Estimates, from a fitted model

Each compound, then its ML-estimated Young's modulus [GPa]
CrSbTi | 142
FeSbZr | 160
FeTiSb | 147
Co6Sn5 | 181
Ta0.75V0.25C | 501
Hf3Al0.3Si1.7 | 228
WY4O8 | 188
CaZr4TiP4 | 192